Surrogate-model predictions

surrogate HSE06 gives tin at a gallium site beside molybdenum on the gallium site in β-Ga2O3 (remark: shallow levels aren't counted) a ε(+2/+1) referenced to the valence band edge of 2.8 eV.

ML-estimated HSE06 gives a complex of the Se-on-C substitution and a single Na interstitial at nearest-neighbour separation in cubic diamond (C) (remark: shallow levels aren't counted) a ε(0/-1) − E_V of 4.79 eV.

surrogate HSE06 predicts that K on Si's site next to interstitial H in β-Si3N4 (remark: shallow levels aren't counted) has a +2/+1 thermodynamic level (from VBM) of 0.13 eV.

ML-estimated HSE06 gives interstitial Fe beside a Sc atom occupying a Ga site in wurtzite GaN (remark: shallow levels aren't counted) a (+2/+1) level measured from the valence band maximum of 0.89 eV.